| Crystal | Symmetry | System | Theory | Remark | Result |
|---|---|---|---|---|---|
| Hf₂NbCo₂ | Immm | - | ML-r²SCAN | - | E_form -0.16 eV/atom |
| a-(BaO)₀.₆₄₉(Lu₂O₃)₀.₂₁₆(Sc₂O₃)₀.₁₃₅ | - | - | ML-r2SCAN with HSE06's shift | a learned potential made the glass; this method failed a lab check | predicted optical band gap (Tauc) 4.44 eV |
| (022̄1)-oriented SnGe₂O₅ surface | R3 | from the bulk band edges | ML-r²SCAN | - | E_vac − E_VBM 6.27 eV |
| (101)-oriented K₂Nb₅N₈ surface | P2/c | - | ML-r²SCAN | - | work function φ 2.53 eV |
| (112)-oriented Mn₂Fe₅AsO₁₂ surface | P1̄ | - | ML-r2SCAN+U | - | surface energy per unit area 1.02 J m⁻² |
| Hg3NpSe2Cl6 | C2/m | - | ML-r2SCAN+rVV10 | - | electron band mass 11.4 mₑ |
| Sc₃Ir₇B₂ | Cmmm | - | ML-r²SCAN | - | bulk modulus K 247 GPa |
| Pd₂PoO₄ | I4₁/a | - | ML-r²SCAN | - | hole effective mass mh* 1.96 mₑ |
| (100)-oriented BaIrBi surface | P2₁3 | - | ML-r2SCAN+rVV10 | - | work function φ 3.16 eV |
| SmTh₃TaB₄O₁₆ | P2₁ | - | ML-r²SCAN | - | bulk modulus K 157 GPa |
| Mn | Im-3m | dilute Si solute | ML-r²SCAN | - | enthalpy of dissolution of the solute from its elemental form -0.81 eV |
| Zr₇Ga₄AuO₃ | Fm3̄m | - | ML-r²SCAN | - | bulk modulus K 151 GPa |